Surrogate-model predictions

Calculations on the copper–sulfur complex ($\mathrm{Cu_{In}}$–$\mathrm{S_{O}}$) in bixbyite indium(III) oxide with surrogate HSE06 (remark: shallow levels aren't counted) yield an E(+4/+2) - E$_{VBM}$ of 1.17 eV.

Calculations on the copper–sulfur complex ($\mathrm{Cu_{La}}$–$\mathrm{S_{O}}$) in A-type lanthana with ML-predicted HSE06 (remark: shallow levels aren't counted) yield an E(+4/+2) - E$_{VBM}$ of 1.64 eV.